Surrogate-model predictions

Calculations on the Mn_Al-Si_Al complex in α-Al2O3 with ML-HSE06 yield a reaction energy gain for Mn_Al(+2) + Si_Al(+1) → Mn_Al–Si_Al(+3) of -0.72 eV. Calculations on a complex of indium on the hafnium site and magnesium substituting for hafnium in Hf0.5Zr0.5O2 in hafnia's polar orthorhombic form, with Hf and Zr in alternate (001) planes with ML-estimated HSE06 yield a binding energy associated with In_Hf(0) + Mg_Hf(+1) → In_Hf–Mg_Hf(+1) of 0.96 eV.